Estimated by a model fitted to DFT

trigonal TiSe2(0001) grown on cubic LaPb3(111)
functional: ML-estimated r²SCAN+rVV10
work of separation W_sep: 0.8 J m⁻²

Fm-3m Pd(111) on Fm-3m Cs2SnCl6(110)
functional: ML-estimated r²SCAN+rVV10
remark: this method failed a lab check: work of separation
work of separation W_sep: 0.4 J m⁻²

tetragonal Bi2O2Se(101) grown on orthorhombic GeS(100)
functional: ML-estimated r²SCAN+rVV10
work of separation W_sep: 0.4 J m⁻²

P-3m1 Ag2F(10-10) on P-3m1 Ag2BaS2(10-11)
functional: ML-estimated r²SCAN+rVV10
remark: this method failed a lab check: work of separation
work of separation W_sep: 1 J m⁻²

Fe2P-type Pd2Si(10-10) grown on orthorhombic CaSO4(100)
functional: ML-estimated r²SCAN+rVV10
remark: this method failed a lab check: work of separation
work of separation W_sep: 0.5 J m⁻²

trigonal Ag2F(10-10) grown on bct In(101)
functional: ML-estimated r²SCAN+rVV10
work of separation W_sep: 1.5 J m⁻²

NiAl(110)/baddeleyite-structured HfO2(−111) interface
functional: ML-estimated r²SCAN+rVV10
remark: this method failed a lab check: a work of adhesion's change between two substrates
work of separation W_sep: 1 J m⁻²

δ-TaNi3(001) grown on hexagonal WC(11-20)
functional: ML-estimated r²SCAN+rVV10
work of separation W_sep: 4.7 J m⁻²

orthorhombic YGe3(010) grown on β-Co(110)
functional: ML-estimated r²SCAN+rVV10
work of separation W_sep: 3.8 J m⁻²

L12 ThRh3(100) grown on cubic ScAl3(100)
functional: ML-estimated r²SCAN+rVV10
work of separation W_sep: 6.6 J m⁻²

hexagonal LaCu2(10-10) grown on tetragonal Cu2CdSiTe4(110)
functional: ML-estimated r²SCAN+rVV10
remark: this method failed a lab check: work of separation
work of separation W_sep: 2 J m⁻²

α-V3S(110) grown on cubic PbSe(100)
functional: ML-estimated r²SCAN+rVV10
remark: this method failed a lab check: work of separation
work of separation W_sep: 1.5 J m⁻²